Surrogate-model predictions

{"formula": "Ti3AlC (111) (Pm-3m) on a ScPt3 (111) (Pm-3m) substrate", "xc": "ML-predicted r2SCAN+rVV10", "interface separation energy [J/m2]": 5.16}